Q: What does ML-HSE06 give for In on Si's site in RuSi [P213] (remark: further charges may be stable)?
A: The (0/-1) acceptor level above the valence band is 0.00 eV.

Task: estimate the ML-HSE06 result for vanadium on the Mg site in LaMg2PN4 [Pmn21] (remark: further charges may be stable).
Answer: (0/-1) acceptor level above the valence band 3.30 eV

Q: What does ML-r2SCAN with HSE06 band edges give for H on the S site (H_S) in TeFeS4 [I-4] (remark: further charges may be stable)?
A: The (0/-1) acceptor level above the valence band is 1.03 eV.

Q: What does ML-HSE06 give for Sb vacancy in Ge2SiSb3 [C2/m] (remark: further charges may be stable)?
A: The (0/-1) acceptor level above the valence band is 0.11 eV.

Q: What does ML-HSE06 give for Ni on Ca's site in CaGe2O5 [P-1] (remark: further charges may be stable)?
A: The (0/-1) acceptor level above the valence band is 3.93 eV.

Task: estimate the ML-HSE06 result for F on Se's site in BaAg2SiSe4 [I222] (remark: further charges may be stable).
Answer: (0/-1) acceptor level above the valence band 0.56 eV

Q: What does ML-r2SCAN with HSE06 band edges give for a N vacancy defect (Vac_N) in B2AlN3 [Imm2] (remark: further charges may be stable)?
A: The (0/-1) acceptor level above the valence band is 4.35 eV.

Q: What does ML-HSE06 give for Fe on the Sc site (Fe_Sc) in ScTaO4 (scandium tantalate) [P2/c] (remark: further charges may be stable)?
A: The (0/-1) acceptor level above the valence band is 3.39 eV.

Task: estimate the ML-HSE06 result for Sb on the Se site (Sb_Se) in Cd2SSe [Cm] (remark: further charges may be stable).
Answer: (0/-1) acceptor level above the valence band 1.00 eV

Q: What does ML-DD-RSH-CAM give for N on the Se site (N_Se) in Cu2HgGeSeS3 [Cm] (remark: further charges may be stable)?
A: The (0/-1) acceptor level above the valence band is 0.67 eV.

Q: What does ML-r2SCAN with HSE06 band edges give for C on the O site (C_O) in Rh2O3(II)-type indium oxide (remark: further charges may be stable)?
A: The (0/-1) acceptor level above the valence band is 2.58 eV.

Q: What does ML-r2SCAN+rVV10 with HSE06 band edges give for Sn on the Ga site (Sn_Ga) in gallium aluminum antimonide GaAlSb2 [R3m] (remark: further charges may be stable)?
A: The (0/-1) acceptor level above the valence band is 1.18 eV.

Task: estimate the ML-HSE06 result for Nb on the Hf site (Nb_Hf) in Hf3MgSb4Te13 [P63/mmc] (remark: further charges may be stable).
Answer: (0/-1) acceptor level above the valence band 0.64 eV

Task: estimate the ML-DD-RSH-CAM result for S on the F site (S_F) in sodium zinc fluoride Na2Zn3F8 [C2/m] (remark: further charges may be stable).
Answer: (0/-1) acceptor level above the valence band 6.82 eV

Q: What does ML-r2SCAN with HSE06 band edges give for N on the O site (N_O) in YPO4 (yttrium phosphate) [I41/amd] (remark: further charges may be stable)?
A: The (0/-1) acceptor level above the valence band is 2.92 eV.

Task: estimate the ML-HSE06 result for Al on the Si site (Al_Si) in walstromite (BaCa2Si3O9) (remark: further charges may be stable).
Answer: (0/-1) acceptor level above the valence band 1.04 eV